Estimates, from a fitted model

Columns: ML-estimated heat conductivity [W m⁻¹ K⁻¹]; ML-estimated fusion temperature [kelvin]; ML-estimated bulk modulus [gigapascals]; ML-estimated characteristic Debye temperature [kelvin]; ML-estimated volume per atom [Å³]
EuEr$_2$S$_4$ is 1.55 1881 72 266 23.5
Mn$_{0.31}$Co$_{0.69}$PS$_3$ (No. 12) is 3.96 1012 34 251 19.74
MnSnCu$_2$O$_4$ is 3.96 1392 120 351 12.76
Hf$_3$Ni$_3$As$_4$ is 3.33 1845 150 336 15.62
LaDyS3 is 1.46 1945 78 283 23.7
SrAsNi is 16.0 1433 70 271 21.8
AlSc$_4$Te$_7$ is 1.16 1508 40 220 29.2
Ga0.9866Ta0.4934Nb0.5Fe0.0002Cr0.0198O4 is 2.46 1776 200 512 11.21
PC$_4$NF$_{10}$ is 1.54 237 7.6 177 13.75
Fe2.56Zr0.195Ti0.065O4 is 6.2 1723 190 555 10.47
Mo2CF8 is 2.00 639 22 246 14.25
Nd5Cu5.8236Fe0.5064Se7O4 is 1.33 1514 80 235 18.14
Ag$_3$SiP$_7$ is 1.60 1130 72 326 19.04
Ca0.97Mg0.03CO3 is 2.35 1345 72 502 11.73
YAlZnAgAs$_3$ is 1.60 1442 66 287 21.2
MgGaInSe$_4$ is 1.79 1244 36 220 26.5
V$_{0.5}$Ta$_{0.5}$Se$_2$ (No. 194) is 3.12 1458 46 202 21.0
AgLaSeO is 1.76 1670 73 253 19.79
In$_{0.1}$Ga$_{0.9}$As is 11.9 1332 72 326 23.1
NiSn$_2$O$_5$ is 11.3 1998 190 492 11.39
LuBiO$_3$ is 1.67 1710 90 279 14.73
CaFPbBiS$_3$ (No. 129) is 0.95 1198 50 221 23.1
Al$_4$Se$_3$ is 2.00 1204 45 316 22.5
CuCr$_{0.8}$Sn$_{1.2}$S$_4$ (No. 227) is 1.29 1211 77 299 19.22
CoO$_{1.808}$F$_{0.16}$ (No. 136) is 9.5 1231 140 510 9.84
PrNbO$_4$ is 2.75 1984 130 391 13.57
EuSr$_2$Sb$_2$ is 1.93 1714 34 197 36.8
Cu0.55Ag0.38Li0.02InTe2 is 1.51 999 39 178 30.9
MgTlGa$_3$As$_4$ is 2.52 1127 62 273 23.9
FeTeAs is 6.9 1262 100 420 18.02
ErV6Sn5.8Al0.2 is 3.73 1613 120 399 18.36
Sr$_2$Be$_4$CoSb$_5$ is 2.72 1450 63 302 21.8